Machine-learning estimates, not calculations

We ran ML-predicted r2SCAN+rVV10 on the Cu(111)/NaF(110) interface (remark: this method failed a lab check: a work of adhesion's change between two substrates) and found that its work of separation is 0.54 J m-2.

When I4/mcm CuAl2(101) on P63/mmc Be(10-10) is calculated with ML-predicted r2SCAN+rVV10, the work of separation is 2.64 J m-2.

We ran ML-predicted r2SCAN+rVV10 on NbRh$_{3}$(110) on top of Ga$_{2}$Se$_{3}$(010) (remark: this method failed a lab check: work of separation) and found that its work of separation is 2.83 J m-2.

We ran ML-predicted r2SCAN+rVV10 on V(110) on top of ZrW$_{2}$(110) and found that its work of separation is 5.11 J m-2.

When Ta(100) on top of fcc Co(111) is calculated with ML-predicted r2SCAN+rVV10, the work of separation is 4.26 J m-2.

We ran ML-predicted r2SCAN+rVV10 on Pm-3m K3OI(100) on I41/a CaMoO4(001) and found that its work of separation is 1.18 J m-2.

When tetragonal YSi$_{2}$(103) on top of Ta$_{2}$C(10$\bar{1}$0) is calculated with ML-predicted r2SCAN+rVV10, the work of separation is 3.91 J m-2.

When Mo$_{3}$B$_{2}$(201) on top of KErS$_{2}$(10$\bar{1}$4) is calculated with ML-predicted r2SCAN+rVV10 (remark: this method failed a lab check: work of separation), the work of separation is 1.35 J m-2.